Predictions of a model fitted to DFT for possibly hypothetical materials (not calculations).

formula & space group & system & method & remark & result \\
\hline
amorphous Hf$_{0.65}$Ti$_{0.32}$Zr$_{0.03}$O$_2$ & - & - & ML-r2SCAN+rVV10 & a learned potential made the glass & E-modulus 142 GPa \\
CuHfPdPt & I$\bar{4}$m2, No. 119 & - & ML-DFT (r2SCAN) & - & compression modulus 200 GPa \\
CdBe3Se4 & P-43m & (100) surface & ML-r2SCAN+rVV10 & - & surface energy γ 0.72 J m-2 \\
In impurity in Mo at T = 400 K & - & - & ML-DFT (r2SCAN) & - & GB segregation free energy -0.95 eV \\